Machine-learning estimates, not calculations

Crystal	Method	Remark	Work of separation [J/m²]
Ni(001)/B-terminated ZrB2(0001) interface	ML-r2SCAN+rVV10	this method has passed no lab check, and failed one on pairs that react	5.5
film of tetragonal Hf3Te2(001) on hexagonal Hf(0001)	ML-r2SCAN+rVV10	-	1.7